Estimates, from a fitted model

The ML-estimated effective electron mass exhibited by Cd1.45In0.9Y0.2Sn0.45O4 is 0.22 m₀.